{"formula": "SrMgAsBr", "sg": "R-3m", "xc": "ML-r2SCAN+rVV10", "hole mass [m_e]": 1.47}
{"formula": "Y₀.₅La₀.₅InO₃/Ba₀.₅Pb₀.₅Hf₀.₇₅Sn₀.₂₅O₃ heterojunction, pseudomorphic on Ba₀.₅Ca₀.₅HfO₃(001)", "xc": "an ML model of a dielectric-dependent hybrid with spin–orbit coupling", "remark": "this method failed a lab check", "hole barrier from the first layer into the second [eV]": -0.15}
{"formula": "Tl₂HfTe₃", "sg": "P2₁/m, monoclinic", "case": "hafnium self-interstitial (Hfᵢ), Δμ at the growth limit of lowest defect ΔH_f", "xc": "ML-r2SCAN+rVV10 with HSE06 band edges", "remark": "further charges may be stable", "formation energy with Fermi level in mid gap [eV]": 2.32}
{"formula": "silicon(111)/YZn₃ interface, with O segregated at the interface", "xc": "ML-r2SCAN with HSE06 band edges", "remark": "this method failed a lab check", "electron barrier [eV]": 0.31}
{"formula": "La₂Si₂O₇ (lanthanum disilicate)", "sg": "C2/m, monoclinic", "xc": "ML-r2SCAN, quasi-harmonic to first order", "mean linear thermal expansion at 300 K by r2SCAN [10⁻⁶/K]": 1.9}
{"formula": "amorphous Al74Ge20Sc6 oxide", "xc": "an ML model of a learned potential", "density [g/cm³]": 3.23}
{"formula": "glassy Hf₅₈N₂₇O₄H₁₁ (at.%, 1.671 g/cm3)", "xc": "ML-DFT (r2SCAN)", "remark": "a learned potential made the glass", "static dielectric constant": 15.8}
{"formula": "KEr₂CuSe₄", "sg": "Cmcm, orthorhombic", "xc": "ML-DFT (r2SCAN)", "hole mass [m_e]": 0.70}
{"formula": "tungsten disilicide (110) contact to ML gallium telluride", "xc": "ML-r2SCAN+rVV10", "unrelaxed work of separation [J/m²]": 0.87}
{"formula": "Hf₅Ir", "sg": "Cmmm, orthorhombic", "xc": "ML-DFT (r2SCAN)", "plasma frequency [eV]": 3.53}
{"formula": "glassy (SiO₂)₀.₇₅₁(MgO)₀.₂₃₄(Ta₂O₅)₀.₀₁₅", "xc": "an ML model of a learned potential", "density [g/cm³]": 2.52}
{"formula": "K₂TiCr₂CuBi₂O₁₃", "sg": "P2₁/c, monoclinic", "xc": "ML-DFT (r2SCAN)", "remark": "without LO-TO splitting", "top optical phonon [cm⁻¹]": 960}
{"formula": "LiAl2SbO6", "sg": "R3", "case": "(01-15) surface, from the bulk band edges", "xc": "ML-DFT (r2SCAN)", "ionization potential [eV]": 8.25}
{"formula": "C₆H₇ClS₂O₂", "sg": "P1̄, triclinic", "xc": "ML-r2SCAN+rVV10", "hole mass [m_e]": 6.1}
{"formula": "Ba₃Si₄As₆", "sg": "P2₁/m, monoclinic", "xc": "ML-hybrid DFT (HSE06)", "electronic permittivity": 9.0}
{"formula": "film of IrY on a-ZrO₂", "xc": "ML-DFT (r2SCAN)", "remark": "a learned potential made the glass", "unrelaxed work of separation [J/m²]": 3.56}
{"formula": "Rb₂CdO₂", "sg": "P2₁/c, monoclinic", "xc": "ML-DFT (r2SCAN)", "estimated band gap [eV]": 1.60}
{"formula": "Y2VO4(NbO4)", "sg": "I-4m2", "xc": "ML-DFT (r2SCAN)", "mean lattice thermal conductivity with one isotope of each element at 300 K by the Boltzmann equation in r2SCAN [W/(m K)]": 6.5}
{"formula": "amorphous Ga34S66", "xc": "ML-r2SCAN+rVV10", "remark": "a learned potential made the glass", "density [g/cm³]": 3.14}
{"formula": "La (lanthanum)", "sg": "P6₃/mmc, hexagonal", "case": "Mn in dilute solid solution", "xc": "ML-DFT (r2SCAN)", "heat of solution from its element [eV]": 0.63}
{"formula": "La₂Rh₂Sb", "sg": "Immm, orthorhombic", "xc": "ML-DFT (r2SCAN)", "shear modulus [GPa]": 25.0}
{"formula": "BiRh₂Ba₁₀(110) slab", "sg": "Cmcm, orthorhombic", "xc": "ML-DFT (r2SCAN)", "work function [eV]": 2.24}
{"formula": "Zn₃TeSe₂", "sg": "Cc, monoclinic", "xc": "ML-r2SCAN+rVV10", "mean lattice thermal conductivity with one isotope of each element at 300 K by the Boltzmann equation in r2SCAN [W/(m K)]": 12.3}
{"formula": "Sc₄MgSnC₂", "sg": "P6̄m2, hexagonal", "xc": "ML-DFT (r2SCAN)", "energy of formation [eV per atom]": -0.58}